tetragonal Y₇ZrTi₉W₄N₂₄ in No. 123 by ML-r²SCAN -> plasma energy 3.40 eV